| Crystal | Symmetry | System | Method | Remark | Result |
|---|---|---|---|---|---|
| RbNd3TiCoSb2Se11 | No. 4 | - | ML-HSE06 | 4f levels left out | estimated energy band gap 1.50 eV |
| ordered Ba1.5Ca1.5Os2O7 | No. 1 | - | ML-r2SCAN | - | shear modulus 56 GPa |
| V3Te4 | P63/m | (10-10) surface | ML-r2SCAN | - | specific surface energy 0.43 J/m2 |
| CaGeO3/K0.5Ag0.5SbO3 on PrScO3(001) | - | - | an ML model of a dielectric-dependent hybrid with spin–orbit coupling | this method failed a lab check | hole barrier from CaGeO3 into K0.5Ag0.5SbO3 -0.52 eV |
| perovskite calcium stannate | - | point defect N(O) | ML-HSE06 | further charges may be stable | (0/-1) level relative to the valence band maximum 2.58 eV |
| calcium silver zinc silicide Ca2AgZn4Si3 | No. 115 | (100)-oriented surface | ML-RPBE | - | E_ads(C) from RPBE 2.95 eV |
| HfZr3Al3Rh3O17 | No. 186 | - | ML-r2SCAN | - | static dielectric constant 14.9 |
| Cu (110)–1L GaS interface | - | - | ML-r2SCAN+rVV10 | - | work of adhesion W_adh for rigid separation 0.75 J/m2 |